Compound  Space group  System  Functional  VBM depth below vacuum [eV]
HgCd₄ZnTe₂Se₄  C2  (111̄) surface  ML-r²SCAN+rVV10  5.7
Y₈MnFeIr₂O₁₆  Cm  (001) surface  ML-r²SCAN  3.8
Tl₂LaBr₅  Pnma  (101) surface  ML-r²SCAN+rVV10  6.4
Au₃Al(VO₂)₄(VO₃)₁₆  P1̄  (102̄) surface  ML-r²SCAN+rVV10  8.2
In₃TaO₇  C222₁  (011) surface  ML-r²SCAN  6.9
Ba3AlAgO4F2  P1  (01-2) surface  ML-r²SCAN  4.0
InMn2O4  I41/a  (110) surface  ML-r²SCAN  4.5
Zn₂GaPN₄  Pc  (010) surface  ML-r²SCAN  5.5
Ba2BrCl3  P-4m2  (001) surface  ML-r²SCAN+rVV10  7.4
Na₄CaP₂  P2₁/m  (001) surface  ML-r²SCAN+rVV10  2.6
RhSiTe  P2₁/c  (112̄) surface  ML-r²SCAN  5.2
Ta4VSn6IrPd5  I-4  (110) surface  ML-r²SCAN  4.5
ordered GaAs₀.₇₅P₀.₂₅  I4̄2m  (001) surface  ML-r²SCAN  5.1
Cs₃K₂TlF₆  C2/m  (101̄) surface  ML-r²SCAN  4.8
Y₃Ge₆CeTe₁₂  P1̄  (001) surface  ML-r²SCAN+rVV10  5.0
Rb₃GaTe₃  P2₁/c  (100) surface  ML-r²SCAN  3.9